The neutral N vacancy in Li8ZrTi3Al4N12 (space group P-1) (μ_N at the N-rich limit) was studied in ML-r2SCAN, where its E_f equals 4.17 eV.
Within ML-r2SCAN, the neutral O vacancy in NaLa2SbO6 (space group P21/c) (μ_O at the O-rich limit) is found to have an E_f of 4.42 eV.
The neutral Al vacancy in CsAlF3 (space group P-1) (μ_Al at the Al-rich limit) was studied in ML-r2SCAN, where its E_f equals 3.05 eV.
The neutral Zr vacancy in In2Zr5Te8 (space group C2/m) (μ_Zr at the Zr-rich limit) was studied in ML-r2SCAN, where its E_f equals 1.21 eV.
The neutral Si vacancy in TiNbGa2Si2 (space group P-1) (μ_Si at the Si-rich limit) was studied in ML-r2SCAN, where its E_f equals 1.78 eV.
A neutral O vacancy in Na4OIBr (space group I4mm) (O-rich) was studied in ML-r2SCAN, where its E_f equals 4.77 eV.
The neutral S vacancy in Cu2CdGeS4 (space group Pc) (μ_S at the S-rich limit) was studied in ML-r2SCAN, where its E_f equals 2.04 eV.
Within ML-r2SCAN, the neutral Co vacancy in Sc6Co4Sb3 (space group I-4) (μ_Co at the Co-rich limit) is found to have an E_f of 0.06 eV.
Within ML-r2SCAN, the neutral O vacancy in Y7Cu8GaO24 (space group R32) (μ_O at the O-rich limit) is found to have an E_f of 0.87 eV.
Within ML-r2SCAN, a neutral Mg vacancy in Mg8Al (space group C2/m) (Mg-rich) is found to have an E_f of 0.57 eV.
Within ML-r2SCAN, a neutral Ge vacancy in Ti3ZrGe4 (space group Pm-3m) (Ge-rich) is found to have an E_f of 1.11 eV.
Within ML-r2SCAN, a neutral O vacancy in YFeO3 (space group C2/m) (O-rich) is found to have an E_f of 4.24 eV.